Estimates for ideal, clean interfaces

Crystal & Method & Remark & Work of interfacial separation [J/m²] \\
\hline
film of F$\bar{4}$3m AlAs(100) on P$\bar{3}$m1 MgBe$_{2}$N$_{2}$(10$\bar{1}$1) & estimated r2SCAN+rVV10 & - & 0.89 \\
film of P6$_{3}$/mmc Ru(10$\bar{1}$0) on I4/mmm Ba$_{2}$ZnN$_{2}$(101) & estimated r2SCAN+rVV10 & this method failed a lab check: work of separation & 1.59 \\
film of P6$_{3}$/mmc ZrNi$_{3}$(0001) on Pmmn Ag$_{3}$Sn(100) & estimated r2SCAN+rVV10 & - & 2.67 \\
Fm-3m Yb(111) on I4/mcm TiSb2(101) & estimated r2SCAN+rVV10 & - & 1.84 \\